Machine-learning estimates, not calculations

crystal & symmetry & system & functional & migration barrier [eV] \\
\hline
wurtzite ZnO & P6$_3$mc, no. 186 & As$_{i}$ diffusion, charge state -1 & ML-predicted r2SCAN & 1.02 \\
zinc-blende BN & F$\bar{4}$3m, no. 216 & Cr$_{i}$ diffusion, charge state +2 & surrogate r2SCAN & 2.44 \\
zinc-blende ZnTe & F$\bar{4}$3m, no. 216 & Re$_{i}$ diffusion, charge state 0 & surrogate HSE06 & 1.03 \\
Al2O3 & C2/m & Ba migration by the vacancy mechanism, θ-phase, on Al's site, paired with a vacancy of Al, charge -4 & surrogate HSE06 & 3.07 \\
tetragonal ZrO$_2$ & P4$_2$/nmc, no. 137 & migration of the Mn$_{Zr}$–V$_{Zr}$ pair, charge state -3 & surrogate HSE06 & 3.15 \\
rutile TiO$_2$ & P4$_2$/mnm, no. 136 & As$_{i}$ diffusion, charge state -1 & ML-predicted r2SCAN & 0.99 \\
3C-SiC & F$\bar{4}$3m, no. 216 & migration of the Zr$_{Si}$–V$_{Si}$ pair, charge state -1 & ML-r2SCAN & 4.18 \\
orthorhombic Si$_2$N$_2$O & Cmc2$_1$, no. 36 & Ar$_{i}$ diffusion, charge state -2 & estimated HSE06 & 1.12 \\
zinc-blende ZnSe & F$\bar{4}$3m, no. 216 & Mn$_{i}$ diffusion, charge state +2 & ML-r2SCAN & 0.54 \\
zinc-blende GaP & F$\bar{4}$3m, no. 216 & interstitial vanadium diffusion, charge state +1 & ML-r2SCAN & 1.03 \\